Surrogate-model predictions

Q: What does surrogate r²SCAN+rVV10 give for a RuAl (111)/Nb4AlC3 (0001) stack?
A: The work of separation is 5.2 J/m².

Task: estimate the surrogate r²SCAN+rVV10 result for a Rh2P (111)/TmIn3 (100) stack.
Answer: work of separation 2.8 J/m²